Q: What does ML-r2SCAN meta-GGA give for Pt4Mg2Si [P4/mmm, #123]?
A: The formation energy from the elements is -0.82 eV/atom.